{"compound": "Ba3Sb6RuRh2", "space_group": "C2/m", "method": "ML-r²SCAN+rVV10", "enthalpy of formation [eV/atom]": -0.76}